Ni<sub>2</sub>V<sub>2</sub>O<sub>7</sub> (C2/m, #12) by ML-r²SCAN+U -> largest spin moment within a sphere 1.71 μB
Mo<sub>3</sub>B<sub>2</sub>(100) [P4/mbm] on top of SiC(110) [F-43m] by ML-r²SCAN+rVV10 with HSE06 band edges (remark: this method failed a lab check) -> hole barrier 1.64 eV
MoFeCr<sub>2</sub>O<sub>6</sub> (P6<sub>3</sub>/mmc, #194) by ML-r²SCAN+U -> lead of parallel spins over the best other order -118 meV per magnetic atom
GeS (Pnma, #62), substitutional samarium on the germanium site, in the growth that favours it most by ML-r²SCAN+rVV10 with HSE06 band edges (remark: further charges may be stable) -> formation energy with Fermi level at valence band top (charge +1) 0.35 eV
La<sub>2</sub>TiCo<sub>3</sub>As<sub>4</sub> (P-4m2, #115) by ML-DFT (r2SCAN) -> mean interband ε2 from 800 to 2500 nm 25.3
CuSO<sub>3</sub> (P2<sub>1</sub>/c, #14) by ML-DFT (r2SCAN) -> predicted least direct gap 1.38 eV
Sc<sub>2</sub>MoRu<sub>3</sub> (Cmmm, #65) by ML-DFT (r2SCAN) -> mean interband ε2 from 800 to 2500 nm 34.5
GdRh<sub>2</sub>In (Fm-3m, #225) by ML-DFT (r2SCAN) -> mean sound speed 2.43 km/s